Predictions of a model fitted to DFT for known or invented materials:

When fluorine on the tellurium site in Sc1 Te1 V1 [P213] is calculated with ML-HSE06 (remark: further charges may be stable), the E(0/+) - E_VBM is 0.61 eV.
When lanthanum on the calcium site in B2 Ca1 O6 Si1 [R-3] is calculated with ML-HSE06 (remark: further charges may be stable), the E(0/+) - E_VBM is 6.77 eV.